Cr3Rh5 (Amm2), (110) surface by ML-r²SCAN -> surface energy 2.40 J/m²
BiRaTlTeO6 (F-43m) by ML-HSE -> predicted band gap 2.53 eV
Rh(001) in contact with lithium metasilicate-structured Li2SiO3(100) by ML-r²SCAN+rVV10 with HSE06 band edges -> electron barrier 3.35 eV
Sc3CaSe4 (Cmmm) by ML-r²SCAN -> plasma frequency 4.35 eV
CoMgAgF6 (C2/c) by ML-r²SCAN+U and HSE06 -> static dielectric constant 6.6
AgCu7Mg8Li8Te16 (P31c) by ML-HSE -> predicted band gap 1.82 eV
Cd4PdPtO8 (Pmmn) by ML-r²SCAN+U and HSE06 -> electronic permittivity 5.61
a-As14Sb18Si35Te33 by ML-r²SCAN+D3 (remark: a learned potential made the glass) -> predicted gap without tail states 1.17 eV